# Properties predicted by machine learning for real and hypothetical materials (not simulated directly)

Calculations on Sc2NiCuC in P4/mmm with ML-r²SCAN yield a bulk resistivity times mean free path along the axis where the product is largest of 14 ×10⁻¹⁶ Ω m².
Calculations on Sr2MgV3In4 in P-4m2 with ML-r²SCAN yield a bulk resistivity times mean free path along the axis where the product is largest of 96 ×10⁻¹⁶ Ω m².